Estimated by a model fitted to DFT

cubic ZrRh<sub>3</sub>(100) on top of hexagonal VP(10-10); ML-predicted r2SCAN+rVV10; work of separation 4.3 J/m^2
Pm-3m BaZrO3(100) on Pn-3m Ag2O(100); ML-predicted r2SCAN+rVV10; work of separation 1.8 J/m^2
trigonal HfSe<sub>2</sub>(0001) on top of orthorhombic Ag<sub>2</sub>GeS<sub>3</sub>(010); ML-predicted r2SCAN+rVV10; work of separation 0.3 J/m^2
fcc Pt(110) on top of hexagonal HfB<sub>2</sub>(10-11); ML-predicted r2SCAN+rVV10; work of separation 4.7 J/m^2